Predictions of a model fitted to DFT for possibly hypothetical materials (not first-principles results)

- non-crystalline La0.4Zr0.39Hf0.21O0.72N0.72: ML-r²SCAN with HSE06's shift (remark: a learned potential made the glass; this method failed a lab check) predicted Tauc optical gap 3.04 eV
- amorphous Ga63As15S13Se9: ML-r²SCAN with HSE06's shift (remark: a learned potential made the glass; this method failed a lab check) predicted Tauc optical gap 0.97 eV
- non-crystalline In0.49Al0.32La0.19O1.369N0.087: ML-r²SCAN with HSE06's shift (remark: a learned potential made the glass; this method failed a lab check) predicted Tauc optical gap 3.17 eV
- amorphous Ta44Al38Ag18 oxide: ML-r²SCAN with HSE06's shift (remark: a learned potential made the glass; this method failed a lab check) predicted Tauc optical gap 4.54 eV
- non-crystalline Sb38Te45S17: ML-r²SCAN with HSE06's shift (remark: a learned potential made the glass; this method failed a lab check) predicted Tauc optical gap 0.81 eV
- non-crystalline 79TiO2–17GeO2–4BaO (mol%): ML-r²SCAN with HSE06's shift (remark: a learned potential made the glass; this method failed a lab check) predicted Tauc optical gap 4.12 eV
- amorphous Ge5Se68Te27: ML-r²SCAN with HSE06's shift (remark: a learned potential made the glass; this method failed a lab check) predicted Tauc optical gap 0.98 eV
- non-crystalline 48.1Ta2O5–51.9TeO2 (mol%): ML-r²SCAN with HSE06's shift (remark: a learned potential made the glass; this method failed a lab check) predicted Tauc optical gap 4.12 eV
- non-crystalline 21.2Al2O3–37.1ZrO2–30.5TiO2–11.3Y2O3 (mol%): ML-r²SCAN with HSE06's shift (remark: a learned potential made the glass; this method failed a lab check) predicted Tauc optical gap 4.47 eV
- amorphous Sb32Ge10Te58: ML-r²SCAN with HSE06's shift (remark: a learned potential made the glass; this method failed a lab check) predicted Tauc optical gap 0.64 eV
- amorphous Ge9Sb23Se26Te42: ML-r²SCAN with HSE06's shift (remark: a learned potential made the glass; this method failed a lab check) predicted Tauc optical gap 0.89 eV
- amorphous Te82Al18 oxide: ML-r²SCAN with HSE06's shift (remark: a learned potential made the glass; this method failed a lab check) predicted Tauc optical gap 3.66 eV
- non-crystalline 55.8SiO2–16.3P2O5–27.9ZrO2 (mol%): ML-r²SCAN with HSE06's shift (remark: a learned potential made the glass; this method failed a lab check) predicted Tauc optical gap 5.96 eV
- non-crystalline La0.76Al0.24O1.054N0.297: ML-r²SCAN with HSE06's shift (remark: a learned potential made the glass; this method failed a lab check) predicted Tauc optical gap 3.37 eV
- amorphous Y11Se61Te28: ML-r²SCAN with HSE06's shift (remark: a learned potential made the glass; this method failed a lab check) predicted Tauc optical gap 0.99 eV
- non-crystalline 49.7SnO2–34.2ZrO2–12.4HfO2–3.6In2O3 (mol%): ML-r²SCAN with HSE06's shift (remark: a learned potential made the glass; this method failed a lab check) predicted Tauc optical gap 3.64 eV
- non-crystalline Ge41Sb12Te33Se14: ML-r²SCAN with HSE06's shift (remark: a learned potential made the glass; this method failed a lab check) predicted Tauc optical gap 0.45 eV
- non-crystalline 59.2SiO2–25.4Al2O3–15.5B2O3 (mol%): ML-r²SCAN with HSE06's shift (remark: a learned potential made the glass; this method failed a lab check) predicted Tauc optical gap 6.77 eV
- amorphous Zr57Mo43 oxynitride with 24% N: ML-r²SCAN with HSE06's shift (remark: a learned potential made the glass; this method failed a lab check) predicted Tauc optical gap 3.27 eV
- non-crystalline Ge8Ni9Te63Sb20: ML-r²SCAN with HSE06's shift (remark: a learned potential made the glass; this method failed a lab check) predicted Tauc optical gap 0.65 eV
- non-crystalline As49Ag51: ML-r²SCAN with HSE06's shift (remark: a learned potential made the glass; this method failed a lab check) predicted Tauc optical gap 0.87 eV
- amorphous Ge33Si11S38Ta18: ML-r²SCAN with HSE06's shift (remark: a learned potential made the glass; this method failed a lab check) predicted Tauc optical gap 1.29 eV
- non-crystalline 79WO3–21TiO2 (mol%): ML-r²SCAN with HSE06's shift (remark: a learned potential made the glass; this method failed a lab check) predicted Tauc optical gap 4.00 eV
- non-crystalline 34.2Al2O3–37.6SrO–28.2ZrO2 (mol%): ML-r²SCAN with HSE06's shift (remark: a learned potential made the glass; this method failed a lab check) predicted Tauc optical gap 5.54 eV
- non-crystalline Sb41Ge20Se39: ML-r²SCAN with HSE06's shift (remark: a learned potential made the glass; this method failed a lab check) predicted Tauc optical gap 0.54 eV
- amorphous Ni oxynitride with 16% N: ML-r²SCAN with HSE06's shift (remark: a learned potential made the glass; this method failed a lab check) predicted Tauc optical gap 3.33 eV
- amorphous La38Si35Zr27 oxide: ML-r²SCAN with HSE06's shift (remark: a learned potential made the glass; this method failed a lab check) predicted Tauc optical gap 5.66 eV
- non-crystalline Al47As14Te31Sb8: ML-r²SCAN with HSE06's shift (remark: a learned potential made the glass; this method failed a lab check) predicted Tauc optical gap 1.35 eV
- non-crystalline Sn5Te79As16: ML-r²SCAN with HSE06's shift (remark: a learned potential made the glass; this method failed a lab check) predicted Tauc optical gap 0.46 eV
- non-crystalline Ge5Se90S5: ML-r²SCAN with HSE06's shift (remark: a learned potential made the glass; this method failed a lab check) predicted Tauc optical gap 1.53 eV
- amorphous Sb35Ge30La35: ML-r²SCAN with HSE06's shift (remark: a learned potential made the glass; this method failed a lab check) predicted Tauc optical gap 1.32 eV
- amorphous Si77La14Mg9 oxynitride with 54% N: ML-r²SCAN with HSE06's shift (remark: a learned potential made the glass; this method failed a lab check) predicted Tauc optical gap 4.79 eV